Machine-learning estimates, not calculations

estimated r2SCAN+rVV10 run on Cr3C (001) (Pnma) covered by MoTe2 (001) (P2_1/m) finished: work of separation = 2.07 J/m²
estimated r2SCAN+rVV10 run on TlBr (110) (Pm-3m) covered by Pd3Sn (111) (Pm-3m) (remark: this method failed a lab check: work of separation) finished: work of separation = 0.82 J/m²
estimated r2SCAN+rVV10 run on NaYS2 (0001) (R-3m) covered by HfN (100) (Fm-3m) (remark: this method failed a lab check: work of separation) finished: work of separation = 0.39 J/m²
estimated r2SCAN+rVV10 run on Ti2N (210) (P4_2/mnm) covered by Pt6Si5 (001) (P2_1/m) finished: work of separation = 4.02 J/m²
estimated r2SCAN+rVV10 run on Pm-3m ThRh3(111) on Pnma SrCO3(001) (remark: this method failed a lab check: work of separation) finished: work of separation = 1.11 J/m²
estimated r2SCAN+rVV10 run on GeTe (111) (Fm-3m) covered by FeNi3 (111) (Pm-3m) (remark: this method failed a lab check: work of separation) finished: work of separation = 1.61 J/m²
estimated r2SCAN+rVV10 run on Pm-3m NbRh3(100) on P63/mmc NiSb(10-11) finished: work of separation = 3.56 J/m²
estimated r2SCAN+rVV10 run on Sc2O2S (0001) (P6_3/mmc) covered by K3Sb (0001) (P6_3/mmc) finished: work of separation = 0.36 J/m²
estimated r2SCAN+rVV10 run on I41md NbP(103) on Imm2 SrSi6N8(010) (remark: this method failed a lab check: work of separation) finished: work of separation = 1.55 J/m²
estimated r2SCAN+rVV10 run on ZnCr2O4 (100) (Fd-3m) covered by Ba2PbO4 (001) (I4/mmm) finished: work of separation = 1.55 J/m²
estimated r2SCAN+rVV10 run on CaSe (100) (Fm-3m) covered by RbTbS2 (0001) (R-3m) finished: work of separation = 0.18 J/m²
estimated r2SCAN+rVV10 run on InP (110) (F-43m) covered by MnO2 (100) (P4_2/mnm) finished: work of separation = 1.31 J/m²
estimated r2SCAN+rVV10 run on P6/mmm YCu5(10-10) on Pnma Nb2C(100) finished: work of separation = 3.47 J/m²
estimated r2SCAN+rVV10 run on NiGe (011) (Pnma) covered by Hf2Ge (101) (I4/mcm) finished: work of separation = 2.76 J/m²
estimated r2SCAN+rVV10 run on Pm-3m K3OI(100) on C2/c LiTa3O8(110) finished: work of separation = 0.86 J/m²
estimated r2SCAN+rVV10 run on MgH2 (110) (P4_2/mnm) covered by Nb3B4 (001) (Immm) (remark: this method failed a lab check: work of separation) finished: work of separation = 2.79 J/m²
estimated r2SCAN+rVV10 run on Si (111) (Fd-3m) covered by SnTe (111) (Fm-3m) finished: work of separation = 1.21 J/m²
estimated r2SCAN+rVV10 run on AgMg (110) on V2C (110) (remark: this method has passed no lab check, and failed one on pairs that react) finished: work of separation = 2.63 J/m²
estimated r2SCAN+rVV10 run on TiRe (110) (Pm-3m) covered by Cu2SnTe3 (121) (Imm2) finished: work of separation = 2.75 J/m²
estimated r2SCAN+rVV10 run on CaTi2O4 (001) (Cmcm) covered by LaPb3 (100) (Pm-3m) finished: work of separation = 1.2 J/m²
estimated r2SCAN+rVV10 run on MgB2 (0001) (P6/mmm) covered by IrGe4 (0001) (P3_121) finished: work of separation = 3.27 J/m²
estimated r2SCAN+rVV10 run on Rh2O3 (010) (Pbcn) covered by CsF (100) (Fm-3m) finished: work of separation = 0.7 J/m²
estimated r2SCAN+rVV10 run on HfB2 (0001) (P6/mmm) covered by As (0001) (R-3m) finished: work of separation = 2.18 J/m²
estimated r2SCAN+rVV10 run on Ni3B (001) (Pnma) covered by YZn (100) (Pm-3m) finished: work of separation = 4 J/m²
estimated r2SCAN+rVV10 run on R-3m Bi2Te2Se(0001) on I41/a CaWO4(001) finished: work of separation = 0.27 J/m²
estimated r2SCAN+rVV10 run on P-3m1 CaCd2Sb2(10-11) on Pbca ZnAs(001) finished: work of separation = 0.83 J/m²
estimated r2SCAN+rVV10 run on SrCO3 (001) (Pnma) covered by CsAgO (101) (I4/m) finished: work of separation = 0.59 J/m²
estimated r2SCAN+rVV10 run on Os (0001) (P6_3/mmc) covered by TiB2 (0001) (P6/mmm) finished: work of separation = 6.19 J/m²
estimated r2SCAN+rVV10 run on Sn (100) (I4_1/amd) covered by YGe3 (010) (Cmcm) finished: work of separation = 1.87 J/m²
estimated r2SCAN+rVV10 run on Sr4P2O (101) (I4/mmm) covered by TaRu (111) (P4/mmm) (remark: this method failed a lab check: work of separation) finished: work of separation = 1.92 J/m²
estimated r2SCAN+rVV10 run on Pb (111) on Y2SiO5 (001) (remark: this method failed a lab check: a work of adhesion's change between two substrates) finished: work of separation = 0.6 J/m²
estimated r2SCAN+rVV10 run on Ibam Ba2ZnSb2(010) on Fm-3m MnS(100) finished: work of separation = 0.69 J/m²